Estimated by a model fitted to DFT

Calculations on C on Zr's site next to W on Zr's site in monoclinic ZrO2 (P21/c) with ML-HSE06 yield an energy released by the reaction C_Zr(0) + W_Zr(+2) → C_Zr–W_Zr(+2) of 0.97 eV.

With estimated HSE06, we obtain for a Cr atom at an interstitial site beside a Sn atom occupying a Hf site in monoclinic HfO2 (remark: shallow levels aren't counted) a ε(0/-1) above the valence band maximum of 4.39 eV.

With estimated HSE06, we obtain for the 1NN complex of Sc substituting for Si with Bi substituting for Si in 4H-SiC (remark: shallow levels aren't counted) a ε(0/-2) − E_V of 2.77 eV.

Calculations on the 1NN complex of Si occupying one Zn site with S occupying one O site in crystalline InGaZnO4, with Ga and Zn ordered in rows with surrogate HSE06 yield a binding energy with the Fermi level at the conduction band's bottom of -0.26 eV.

Calculations on the Sc_Y-Cl_i complex in bixbyite Y2O3 with estimated HSE06 (remark: shallow levels aren't counted) yield a 0/-1 thermodynamic level (from VBM) of 2.71 eV.

Calculations on the 1NN complex of one Zn atom in an interstitial position with substitutional In on the Zn site in wurtzite ZnO with ML-estimated HSE06 (remark: shallow levels aren't counted) yield a (+3/+1) level measured from the valence band maximum of 2.22 eV.

With surrogate HSE06, we obtain for a nearest-neighbor pair of a Se atom occupying an O site and Na replacing a Si atom in zircon-type ZrSiO4 (remark: shallow levels aren't counted) a thermodynamic 0/-1 level above the valence band of 2.31 eV.

Calculations on a nearest-neighbor pair of a vacancy on the As site and P in place of one Ga atom in zinc-blende GaAs with ML-HSE06 (remark: shallow levels aren't counted) yield a transition level above valence band (0/-1) of 0.95 eV.

Calculations on a Sc atom occupying a Zr site paired with Y on the Hf site in HfZrO4 (Pc) (an ordered alloy) with ML-predicted HSE06 yield an energy released by the reaction Sc_Zr(0) + Y_Hf(0) → Sc_Zr–Y_Hf(0) of 0.85 eV.

Calculations on Sc at a site normally held by La and the Si-on-O substitution side by side in hexagonal La2O3 (P-3m1) with ML-estimated HSE06 (remark: shallow levels aren't counted) yield a thermodynamic charge transition level (+6/+4) from the valence band of 2.26 eV.

Calculations on the Be_Al-Ca_Al complex in α-Al2O3 with ML-predicted HSE06 yield an energy lowering upon pairing, Be_Al(+1) + Ca_Al(+1) → Be_Al–Ca_Al(+2) of 0.88 eV.

Calculations on B atom at an interstitial site carrying total charge -1 in GeO2 (P3121) (α-quartz) with surrogate r2SCAN yield a hopping barrier for long-range diffusion of 2 eV.

Calculations on Fe_i [+3] in bixbyite Sc2O3 with surrogate r2SCAN yield a migration barrier of 1.54 eV.

With ML-estimated r2SCAN, we obtain for Zn substituting N and migrating via a N vacancy in TiN (Fm-3m) (rock-salt) an energy barrier for diffusion (excluding formation) of 3.37 eV.

With ML-estimated HSE06, we obtain for a Hf_Ga substitution next to W replacing a Ga atom in wurtzite GaN (remark: shallow levels aren't counted) a +1/0 ionization level above the VBM of 3.07 eV.

With ML-r2SCAN, we obtain for migration of interstitial Mn in CdTe (F-43m) (zinc-blende, charge 0) a kinetic barrier to long-range diffusion of 0.47 eV.

With ML-HSE06, we obtain for a single Zn atom replacing Ge as a nearest neighbour of the C_i defect in germanium a binding energy in the neutral charge state of 1.55 eV.

With ML-HSE06, we obtain for C substituting for O paired with a single Fe atom replacing Sn at nearest-neighbour distance in rutile SnO2 (P42/mnm) a fixed-charge binding energy (q = +4) of 1.03 eV.

With ML-estimated HSE06, we obtain for the Ga_B-Sc_B pair in h-BN (P63/mmc) an energy released by the reaction Ga_B(-1) + Sc_B(-1) → Ga_B–Sc_B(-2) of 0.68 eV.

With ML-estimated HSE06, we obtain for a nearest-neighbor pair of an extra, interstitial C atom and a Sc atom occupying an Al site in wurtzite AlN a binding energy for all-neutral constituents of 0.54 eV.

Calculations on Mg on Si's site next to a vacancy of Si in α-quartz SiO2 with ML-HSE06 yield a neutral binding energy of 3.58 eV.

With ML-predicted HSE06, we obtain for the Al-on-Mo substitution next to substitutional C on the S site in 2H-MoS2 (P63/mmc) a binding energy of the complex formed via Al_Mo(-2) + C_S(0) → Al_Mo–C_S(-2) of 0.46 eV.

Calculations on As(C) diffusing via V(C) in charge state 0 in diamond with estimated r2SCAN yield a hopping barrier for long-range diffusion of 8.37 eV.

With ML-predicted HSE06, we obtain for Ca on Ga's site next to Hf on In's site in CuAu-I ordered InGaAs2 (P-4m2) (an ordered alloy) a fixed-charge binding energy (q = 0) of 0.32 eV.

Calculations on a single Ti vacancy immediately neighbouring one Zn atom in place of a host Sr atom in tetragonal SrTiO3 (I4/mcm) with estimated HSE06 (remark: shallow levels aren't counted) yield a position of the 0/-4 level above the VBM of 1.25 eV.

Calculations on S on F's site next to S on F's site in fluorite CaF2 with estimated HSE06 yield a binding energy (positive if they attract) (between neutral defects) of 2.43 eV.

With ML-estimated r2SCAN, we obtain for Ge_int in charge state +2 in zinc-blende ZnS a migration barrier of 0.96 eV.

With ML-HSE06, we obtain for Sc on W's site next to Sc on W's site in 2H-WSe2 (P63/mmc) (remark: shallow levels aren't counted) a -1/-2 level, VBM-referenced of 1.07 eV.

With ML-r2SCAN, we obtain for Mg_int with charge 0 in ZnTe (zinc-blende) a migration energy of 0.8 eV.

With ML-predicted HSE06, we obtain for Ga on S's site next to Ta on W's site in tungstenite (WS2) (P63/mmc) (remark: shallow levels aren't counted) a E(+1/0) − E_VBM of 0.14 eV.

Calculations on substitutional Zr on the Si sublattice beside a P_N substitution in β-Si3N4 with ML-estimated HSE06 yield a binding energy with the Fermi level at the valence band's top of 1.64 eV.

With surrogate r2SCAN, we obtain for vacancy-mediated W_Ga (V_Ga partner) with charge +2 in GaSb (zinc-blende) a migration enthalpy of 1.95 eV.